Machine-learning estimates, not calculations

Within surrogate HSE06, Ga on the B sublattice in the first coordination shell of F substituting for N in bulk hexagonal BN is found to have a binding energy when E_F lies at the conduction band's bottom of 2.6 eV.
The Ca_Hf-Na_i pair in monoclinic HfO2 (P21/c) was studied in ML-estimated HSE06 (remark: shallow levels aren't counted), where its ε(+1/-1) referenced to the valence band edge equals 0.96 eV.
Ga on Mo's site next to Se on S's site in molybdenite (MoS2) (P63/mmc) was studied in ML-predicted HSE06, where its complex binding energy for total charge -3 equals -0.02 eV.
Within ML-HSE06, Bi replacing a Ge atom next to N substituting for Ge in germanium is found to have a binding energy evaluated at the valence band's top of 0.63 eV.
Within surrogate HSE06, a single Y atom replacing Ga and a single Ga interstitial side by side in wurtzite GaN (remark: shallow levels aren't counted) is found to have a ε(+1/-1) − E_V of 3.1 eV.
Nb atom at an interstitial site in charge state +1 in diamond was studied in estimated HSE06, where its migration barrier equals 3.15 eV.
The Al_Si-As_C pair in 4H-SiC (P63mc) was studied in estimated HSE06, where its complex binding energy with E_F at mid-gap equals 0.53 eV.
Within estimated HSE06, interstitial Cr next to interstitial N in silicon is found to have a binding energy (positive if they attract) (Cr_i(+1) + N_i(0) → Cr_i–N_i(+1)) of 1.46 eV.
A complex of one B atom in place of a host Si atom and the Si_i defect at nearest-neighbour separation in α-quartz SiO2 was studied in surrogate HSE06 (remark: shallow levels aren't counted), where its transition level above valence band (+2/+1) equals 0.15 eV.
Interstitially diffusing B with charge +3 in GeO2 (P3121) (α-quartz) was studied in ML-predicted HSE06, where its migration enthalpy equals 0.88 eV.
Within ML-HSE06, interstitial fluorine beside magnesium in place of one tungsten atom in bulk 2H-WS2 is found to have a defect-pair binding energy for Mg_W(0) + F_i(-1) → Mg_W–F_i(-1) of 0.89 eV.
Within surrogate HSE06, Cu substituting for B and one La atom in place of a host B atom on neighbouring sites in zinc-blende BAs is found to have a binding energy (positive if they attract) (Fermi level at the valence band's top) of 0.42 eV.
Within ML-HSE06, N at an O site beside a Mg_Zr substitution in HfZrO4 (Pc) (an ordered alloy) (remark: shallow levels aren't counted) is found to have a transition level above valence band (+3/+2) of 1.5 eV.
Within estimated HSE06, the +1 state of B_i in LaAlO3 (rhombohedral) is found to have an energy barrier for diffusion (excluding formation) of 1.59 eV.
Within estimated HSE06, the P_Si-S_N complex in β-Si3N4 is found to have a defect-pair binding energy for P_Si(-1) + S_N(-1) → P_Si–S_N(-2) of 2.43 eV.
Within estimated HSE06, the nearest-neighbour pair of a single Li interstitial and Sn substituting for La in hexagonal La2O3 is found to have an energy gain upon Sn_La(-3) + Li_i(0) → Sn_La–Li_i(-3) of 0.74 eV.